Surrogate-model predictions

According to ML-predicted HSE06, a nearest-neighbor pair of iron on the carbon site and an arsenic atom occupying a silicon site in 4H-SiC (remark: shallow levels aren't counted) has a transition level above valence band (+3/+2) of 0.15 eV.